Predictions of a model fitted to DFT for possibly hypothetical materials (not first-principles results):

With ML-DFT-r2SCAN, we obtain for CoMnCr4S8 (space group F-43m) (remark: without LO-TO splitting) a top optical phonon of 376 cm⁻¹.
With ML-DFT-PBEsol, we obtain for Th2Ti15Si6TeP5 (space group I4/mmm, #139) a bulk modulus of 139 GPa.
Calculations on LaCeAl2O6 (lanthanum cerium aluminum oxide) (space group R32, #155) with ML-DFT-r2SCAN (remark: without LO-TO splitting) yield a top optical phonon of 750 cm⁻¹.
With ML-DFT-r2SCAN, we obtain for WIn7 (space group Fm-3m) a bulk modulus of 63 GPa.
Calculations on YNbO4 (space group C2/c) with ML-r2SCAN+U yield an estimated band gap of 4.17 eV.
Calculations on Au3GaAl2Se6 (gold gallium aluminum selenide) (space group C2, #5) with ML-DFT-r2SCAN yield a mean electron mass of 0.34 electron masses.
Calculations on BaPd2SnS4 (barium palladium tin sulfide) (space group Cc, #9) with ML-r2SCAN and r2SCAN+rVV10 yield an electronic permittivity of 10.2.
With ML-r2SCAN+rVV10 with HSE06 band edges, we obtain for I4/mcm Zr2Si(101) on P42/mnm MnO2(100) (remark: this method failed a lab check) an electron barrier of 0.11 eV.
Calculations on amorphous La2O3-SiO2-Al2O3 (molar ratio 53.7:37.4:8.9) with ML-DFT-r2SCAN (remark: a learned potential made the glass) yield a formation energy of -3.47 eV/atom.
With ML-DFT-HSE06, we obtain for C8H6CaO5 (space group P2_1/c, #14) an estimated band gap of 4.65 eV.
With ML-r2SCAN+rVV10 with HSE06 band edges, we obtain for copper(111)/ML MoSi2N4 (remark: this method failed a lab check) an electron barrier of 0.60 eV.
Calculations on Cu2Cr3BiS8 (copper chromium bismuth sulfide) (space group R-3m, #166) with ML-DFT-r2SCAN yield a shear modulus of 36.3 GPa.
With ML-r2SCAN with HSE06 band edges, we obtain for YGe on In2AsP(001) (remark: this method failed a lab check) an electron barrier of -0.28 eV.
Calculations on rubidium bisulfate (space group P2_1/c, #14) with ML-DFT-r2SCAN yield a static permittivity of 5.30.
Calculations on YNi/silicon(100) with ML-r2SCAN with HSE06 band edges (remark: this method failed a lab check) yield an electron barrier of 0.25 eV.
With ML-DFT-r2SCAN, we obtain for Nb and B on each other's sites in NbVNi11Ge2B2 (space group P42/mmc) (charge: 0) an energy to exchange two nearby atoms of 2.43 eV.